Estimated by a model fitted to DFT

estimated hybrid DFT (HSE06) gives an Ag–Li defect pair (Ag_Hf–Li_Hf) in m-HfO2 (remark: shallow levels aren't counted) a transition level ε(2-/-) measured from the VBM of 1.25 eV.
ML-predicted hybrid DFT (HSE06) gives a Se–N defect pair (Se_C–N_i) in 4H-SiC (remark: shallow levels aren't counted) a transition level ε(+/2+) measured from the VBM of 0.18 eV.